Estimates for ideal, clean interfaces

With ML-predicted r2SCAN+rVV10, we obtain for ThNi2(10-10)/Sc2Se3(001) (remark: this method failed a lab check: work of separation) a work of separation of 1.9 J/m².

With ML-predicted r2SCAN+rVV10, we obtain for Ta2N(11-2-1)/SrF2(111) (remark: this method failed a lab check: work of separation) a work of separation of 0.8 J/m².

With ML-predicted r2SCAN+rVV10, we obtain for ScTaO4(010)/Zr3GeO8(001) a work of separation of 2.7 J/m².

Calculations on NdAlO3(10-11)/BaSiO3(001) with ML-predicted r2SCAN+rVV10 yield a work of separation of 1.2 J/m².

With ML-predicted r2SCAN+rVV10, we obtain for VIr3(100)/YPt3(100) a work of separation of 5.6 J/m².

With ML-predicted r2SCAN+rVV10, we obtain for CoGe2(110)/Au(110) a work of separation of 2.6 J/m².

Calculations on RhSi(001) (FeSi structure) with a Mo(110) overlayer with ML-predicted r2SCAN+rVV10 (remark: this method has passed no lab check, and failed one on pairs that react) yield a work of separation of 4.2 J/m².

With ML-predicted r2SCAN+rVV10, we obtain for ZrTe(11-20)/Ba3SnO(111) a work of separation of 1.7 J/m².

Calculations on P63/mmc TiSe(10-10) on I4/mmm WSi2(001) with ML-predicted r2SCAN+rVV10 yield a work of separation of 1.5 J/m².

With ML-predicted r2SCAN+rVV10, we obtain for Ni3Si(100)/Na2PtO2(010) (remark: this method failed a lab check: work of separation) a work of separation of 1.6 J/m².

With ML-predicted r2SCAN+rVV10, we obtain for HgIn(11-20)/NbFeSb(100) (remark: this method failed a lab check: work of separation) a work of separation of 1.9 J/m².

With ML-predicted r2SCAN+rVV10, we obtain for TmIn3(110)/ZrB12(110) a work of separation of 2.6 J/m².

With ML-predicted r2SCAN+rVV10, we obtain for YB4(001)/TaO2(110) a work of separation of 2.1 J/m².

With ML-predicted r2SCAN+rVV10, we obtain for Pnma Co2Si(100) on P63/mmc Tl(10-11) a work of separation of 2.2 J/m².

With ML-predicted r2SCAN+rVV10, we obtain for Co2Si(100)/TaNi2(112) a work of separation of 5.4 J/m².

Calculations on Co2Al9(101)/In(101) with ML-predicted r2SCAN+rVV10 yield a work of separation of 2 J/m².

Calculations on Ta2C(01-11)/SrAgP(10-10) with ML-predicted r2SCAN+rVV10 (remark: this method failed a lab check: work of separation) yield a work of separation of 1.1 J/m².

With ML-predicted r2SCAN+rVV10, we obtain for P63/mmc BaAgSb(10-12) on P63/mmc BN(0001) a work of separation of 0.3 J/m².

Calculations on TiRu(100)/NaF(100) with ML-predicted r2SCAN+rVV10 (remark: this method failed a lab check: work of separation) yield a work of separation of 1.3 J/m².

Calculations on I4/mmm Hf3Te2(001) on Cmc21 K2S3(110) with ML-predicted r2SCAN+rVV10 (remark: this method failed a lab check: work of separation) yield a work of separation of 0.2 J/m².

With ML-predicted r2SCAN+rVV10, we obtain for Ca2Si(100)/MgTiO3(0001) a work of separation of 1.8 J/m².

With ML-predicted r2SCAN+rVV10, we obtain for TaO2(100)/Ni(111) a work of separation of 1.8 J/m².

Calculations on Rh2P(100)/LaCd(111) with ML-predicted r2SCAN+rVV10 yield a work of separation of 4.2 J/m².

Calculations on ThIr5(0001)/BeO(0001)A with ML-predicted r2SCAN+rVV10 (remark: this method failed a lab check: work of separation) yield a work of separation of 1.9 J/m².